compound & symmetry & case & method & lattice thermal diffusivity α$_{L}$ [mm²/s] \\
\hline
monoclinic SnSr$_{2}$Se$_{4}$ & P2$_{1}$/m & at 300 K & ML-r²SCAN+rVV10 & 0.381 \\
rhombohedral Sr$_{5}$GePtO$_{9}$ & R3m & at 300 K & ML-r2SCAN meta-GGA & 0.79 \\
tetragonal BeGeAs$_{2}$ & I-42d & at 300 K & ML-r2SCAN meta-GGA & 27.9 \\
cubic Ag$_{3}$Tb$_{3}$Sb$_{4}$ & I-43d & at 300 K & ML-r2SCAN meta-GGA & 0.70 \\
Mg3Zn3MoWN8 & P-1 & at 300 K & ML-r2SCAN meta-GGA & 7.3 \\
orthorhombic W$_{2}$Gd$_{2}$O$_{9}$ & Pbcn & at 300 K & ML-r2SCAN meta-GGA & 1.12 \\
hexagonal La$_{3}$TeSe$_{9}$B & P6$_{3}$ & at 300 K & ML-r2SCAN meta-GGA & 0.62 \\
Na$_{2}$ScFe$_{3}$C$_{4}$O$_{15}$ & P2$_{1}$/c, no. 14 & T/K = 300 & ML-r²SCAN+U & 0.87 \\